Estimates, from a fitted model

Each compound, then its ML-estimated Debye characteristic temperature [K]
Pd$_3$Hg = 225
La$_3$Ni$_{1.4175}$Co$_{0.4725}$Sn$_7$ = 245
Y2Re3Ge5 = 318
Fe$_{0.37}$Ni$_{0.63}$ = 443
Ti0.6Ga0.4 = 411
Co0.875Ir0.375Ge = 340
DyCuTe₁.₅Se₀.₅ClO₆ = 275
Co$_{0.02}$Rh$_{1.06}$Ge = 327
CaPt3 = 257
SrZnO = 347
LaMg3P3 [P63/mmc] = 400
BMo2O = 545
cubic Ir$_{0.675}$Mo$_{0.225}$Sb$_{0.84}$Se [P2$_1$3, #198] = 290
Os2CrSn = 323
Rh$_{15}$C$_2$Se$_{15}$ = 269
Fe$_{0.66}$Rh$_{1.34}$ = 413
Ta$_2$V$_{3.48}$Si$_{0.52}$ = 362
YPd2P1.56Si0.44 [I4/mmm] = 299
cubic Ni$_{0.95}$Ag$_{0.05}$ [Fm-3m, #225] = 437
Ga$_5$B$_2$ = 365
CaCd$_4$Pt$_2$ = 205
SrMnSi$_3$ = 399
CeGa2Ir3 = 310
ErTiAl$_5$ = 500
Rb6As4Zn3S16 = 196
tetragonal Mo$_4$Ga$_{18.29}$S$_{2.71}$ [I4/m, #87] = 292
AlSnPt = 266
Re$_3$Si = 318
Ce0.1782Ni0.8726Al0.9302Ga0.019 = 442
KZnBi = 171
Ta4AlS8 = 305
Ca0.57Sr0.43Pd3Ge = 233